Rough figures, taken from calculations and perturbed at random

According to approximate hybrid DFT (HSE06), a C vacancy defect next to a N atom occupying a C lattice site in zinc-blende silicon carbide has a binding energy of the complex (N_C^+1 + Vac_C^+2 -> (N_C–Vac_C)^+3, energy released on pairing) of -1 eV.
According to approximate hybrid DFT (HSE06), an O vacancy defect next to an Al atom occupying a La lattice site in A-type lanthana has a binding energy of the complex (neutral defects, energy released on pairing) of 0.38 eV.
According to approximate hybrid DFT (HSE06), F on O's site next to a vacancy of Hf in HfO2 [Pca21] (remark: the host may rearrange around F_O–v_Hf(0); F_O–v_Hf can rearrange into a lower defect; v_Hf(0) can rearrange into a lower defect; the host may rearrange around v_Hf(0); v_Hf can rearrange into a lower defect) has a binding energy of the complex (neutral defects, energy released on pairing) of 4.98 eV.
At the approximate hybrid DFT (HSE06) level, a Li interstitial next to a B atom occupying a Si lattice site in alpha-quartz silica [P3221, no. 154] shows a binding energy of the complex (neutral defects, energy released on pairing) of 7.11 eV.
At the approximate hybrid DFT (HSE06) level, an O atom occupying a N lattice site next to a Mn atom occupying a Ga lattice site in wurtzite gallium nitride [P63mc, no. 186] shows a binding energy of the complex (neutral defects, energy released on pairing) of 2.67 eV.
According to approximate hybrid DFT (HSE06), a Li interstitial next to substitutional Si in diamond-cubic germanium has a binding energy of the complex (Fermi energy at mid-gap, energy released on pairing) of 0.1 eV.
According to approximate hybrid DFT (HSE06), Be on Al's site next to Sc on Al's site in wurtzite AlN [P63mc] has a binding energy of the complex (neutral defects, energy released on pairing) of -0.32 eV.
According to approximate hybrid DFT (HSE06), an Al vacancy defect next to a Ca atom occupying a La lattice site in rhombohedral LAO [R-3c, no. 167] (remark: the host may rearrange around Ca_La–v_Al(0); the host may rearrange around v_Al(+1)) has a binding energy of the complex (Ca_La^-1 + Vac_Al^+1 -> (Ca_La–Vac_Al)^0, energy released on pairing) of 1.22 eV.